Estimates from a network trained on simulations

* FeGeF7 (space group P42/mmc), (102) surface, from the bulk band edges: ML-HSE06 ionization potential (IP) 12.00 eV